Within ML-r2SCAN+rVV10, GaSb(110) [F-43m] on BaSrTi2O6(100) [I4mm] [perovskite (110)] (remark: this method failed a lab check) is found to have a work of separation (WoS) of 0.72 J m⁻².